{"compound": "ClMg4PS2", "space_group": "C2", "system": "(001)-oriented surface", "method": "ML-r²SCAN+rVV10", "ionization potential [eV]": 5.39}
{"compound": "Ba2Ce2SY2", "space_group": "I4/mmm", "method": "ML-r²SCAN+rVV10", "shear modulus G [GPa]": 15.4}
{"compound": "AlPO4/monolayer MoSe2 interface", "method": "ML-r²SCAN with hybrid band edges", "remark": "a learned potential made the glass; this method failed a lab check", "CBO (barrier for electrons) [eV]": 2.33}
{"compound": "HfNbO4", "space_group": "I41md", "method": "ML-GW (G₀W₀@HSE06)", "predicted VBM–CBM gap [eV]": 1.76}